{"compound": "monoclinic Sr₅Mg₄", "space_group": "C2/m", "method": "ML-DFT (r2SCAN)", "ε_2^inter(0.75 eV)": 42.1}
{"compound": "rhombohedral Mg₃₂Zn₂₁Ga₃Pd₁₆", "space_group": "R3m", "method": "ML-DFT (r2SCAN)", "ε_2^inter(0.75 eV)": 65}
{"compound": "monoclinic YZr₇Cr₄Fe₁₂", "space_group": "Cm", "method": "ML-DFT (r2SCAN)", "ε_2^inter(0.75 eV)": 54}
{"compound": "rhombohedral Be₃Zn₂", "space_group": "R3̄m", "method": "ML-DFT (r2SCAN)", "ε_2^inter(0.75 eV)": 24.8}